Estimates, from a fitted model

It is known that Na₀.₉₇K₀.₀₃Cl has an ML-estimated bandgap of 8.62 eV.
Re: ML-estimated bandgap of Cs₄Pd₃I₁₀
It's 1.26 eV.
At room temperature, SrSb2Ga2O7 has an ML-estimated band gap of 3.34 eV.
LiGeCu₃Te₄ — ML-estimated band gap energy: 0.91 electronvolts